interface of β-Al$_{0.75}$In$_{0.5}$Ga$_{0.75}$O$_{3}$ with β-(Al$_{0.75}$Ga$_{0.25}$)$_{2}$O$_{3}$ on β-Ga$_{2}$O$_{3}$($\bar{2}$01) by an ML model of a dielectric-dependent hybrid with spin–orbit coupling (remark: this method failed a lab check) -> CBM of β-Al$_{1.5}$Ga$_{0.5}$O$_{3}$ relative to β-Al$_{0.75}$In$_{0.5}$Ga$_{0.75}$O$_{3}$ 1.01 eV